These calculated values have been blurred a little, so none is exact

approximate r2SCAN run on fcc Au, Ni_Au–V_Au complex (remark: 2 of the search's elastic bands or relaxations gave no result, which could hide a lower path) finished: rate-limiting migration barrier (in all three dimensions) = 0.97 eV